{"compound": "amorphous Y72As22Ta4Sc2 oxide", "method": "ML-DFT (r2SCAN)", "remark": "a learned potential made the glass", "formation energy [eV/atom]": -3.26}
{"compound": "amorphous As13Se62Te25", "method": "ML-r2SCAN+D3", "remark": "a learned potential made the glass", "formation energy [eV/atom]": 0.07}
{"compound": "a-SiAlOx (Si:Al = 54:46)", "method": "ML-DFT (r2SCAN)", "remark": "a learned potential made the glass", "formation energy [eV/atom]": -2.99}
{"compound": "amorphous P26Ga6Te5S63", "method": "ML-r2SCAN+D3", "remark": "a learned potential made the glass", "formation energy [eV/atom]": -0.25}